crystal	space group	method	result
Al2BaMgRh4	P1	ML-r²SCAN	intraband plasma frequency 3.0 eV
Ba2Bi3	Pnna	ML-r²SCAN+rVV10	intraband plasma frequency 2.3 eV
BiNi3	Pm-3m	ML-r²SCAN	intraband plasma frequency 4.1 eV
Tb3As2S	C2/m	ML-r²SCAN+rVV10	intraband plasma frequency 4.2 eV
WAs2S	C2/m	ML-r²SCAN	intraband plasma frequency 3.4 eV
Ag2MgSc	Fm-3m	ML-r²SCAN	intraband plasma frequency 5.7 eV
Sc3ZrRu2	P4/mmm	ML-r²SCAN	intraband plasma frequency 4.4 eV
CoSn3Se6	R-3	ML-r²SCAN	intraband plasma frequency 2.1 eV
Al12Rh5Sc6V	Pm-3m	ML-r²SCAN, from the Fermi surface	directionally averaged Drude plasma energy 2.0 eV
HfTa3Be12AlC11	Pmma	ML-r²SCAN	intraband plasma frequency 3.3 eV
Pd3S2Sn2	R-3m	ML-r²SCAN+rVV10	intraband plasma frequency 2.9 eV
CoPTa4	I422	ML-r²SCAN	intraband plasma frequency 2.4 eV
Co4Ni6Y	P-6m2	ML-r²SCAN	intraband plasma frequency 4.0 eV
Mn12P7Zr2	P-3m1	ML-r²SCAN	intraband plasma frequency 1.5 eV
Mo7Nb5	Cmmm	ML-r²SCAN	intraband plasma frequency 7.4 eV
Er2Pt2Sn	P4/mbm	ML-r²SCAN	intraband plasma frequency 4.6 eV